Estimates for ideal, clean interfaces

1. CaF2-type NiSi2 (110)/cubic GaP (100) interface: ML-r2SCAN+rVV10 (remark: this method failed a lab check: work of separation) W_sep 1.5 J/m²
2. hexagonal CuS (0001)/orthorhombic SnS (100) interface: ML-r2SCAN+rVV10 (remark: this method failed a lab check: work of separation) W_sep 0.78 J/m²
3. 3C-Ag (100)/tetragonal TlInTe2 (100) interface: ML-r2SCAN+rVV10 (remark: this method failed a lab check: work of separation) W_sep 0.74 J/m²
4. P6/mmm BaAg5(10-10) on Pm-3m YAg(100): ML-r2SCAN+rVV10 W_sep 2.57 J/m²